ML estimates for possibly hypothetical materials (not first-principles results):

With ML-r2SCAN+rVV10, we obtain for HfS₃Tl₂ (space group P1̄, triclinic) (T = 300 K) a κ_L at 100 nm grain size of 0.64 W m-1 K-1.